| Compound | Symmetry | Functional | Magnetic moment [Bohr magnetons per atom] |
|---|---|---|---|
| BeZrMoTc3 | R3m, No. 160 | ML-r2SCAN | 0.00 |